Compound, Space group, Functional, Result
Ag2Ca3Ge4, "C2/m, #12", ML-HSE06, estimated E_gap 0.0 eV
TaCsB2O6, "Pmn21, #31", ML-r2SCAN+rVV10, heat of formation -2.8 eV atom⁻¹